Estimated by a model fitted to DFT

ML-predicted r2SCAN+rVV10 predicts that the PaIr₃(100)/Cu₂ZnGeSe₄(001) interface (remark: this method failed a lab check: work of separation) has an ideal work of separation of 1.86 J/m2.
ML-predicted r2SCAN+rVV10 gives the Mo(111)/LaCuOSe(100) interface (remark: this method failed a lab check: work of separation) an ideal work of separation of 2.01 J/m2.
ML-predicted r2SCAN+rVV10 gives the PdCoO₂(01-15)/Yb(100) interface an ideal work of separation of 3.24 J/m2.
ML-predicted r2SCAN+rVV10 predicts that the AlTi₄N₃(0001)/Bi₂O₂Te(112) interface (remark: this method failed a lab check: work of separation) has an ideal work of separation of 4.32 J/m2.
ML-predicted r2SCAN+rVV10 predicts that P6/mmm TiB2(10-11) on P63/mmc TaS2(0001) has an ideal work of separation of 1.64 J/m2.
ML-predicted r2SCAN+rVV10 gives the ScPt(110)/CaMg₂Bi₂(0001) interface (remark: this method failed a lab check: work of separation) an ideal work of separation of 1.44 J/m2.
ML-predicted r2SCAN+rVV10 gives the ZnO(10-10)/BeF₂(10-10) interface an ideal work of separation of 1.68 J/m2.
ML-predicted r2SCAN+rVV10 gives the HfW₂(100)/Pt(111) interface an ideal work of separation of 6.35 J/m2.
ML-predicted r2SCAN+rVV10 gives Fd-3m Fe3O4(111) on P-3m1 HfSe2(0001) (remark: this method failed a lab check: work of separation) an ideal work of separation of 0.66 J/m2.
ML-predicted r2SCAN+rVV10 predicts that the CoGe₂(201)/V₂AlC(0001) interface has an ideal work of separation of 4.33 J/m2.
ML-predicted r2SCAN+rVV10 gives Fm-3m ThP(100) on P63/mmc Hf(0001) an ideal work of separation of 2.55 J/m2.
ML-predicted r2SCAN+rVV10 predicts that the Bi₂Te₂S(0001)/tetragonal HfO₂(101) interface has an ideal work of separation of 0.32 J/m2.